* Ag (100)/HfS2 monolayer contact: ML-r²SCAN+rVV10 with HSE06 band edges (remark: this method failed a lab check) electron barrier 0.25 eV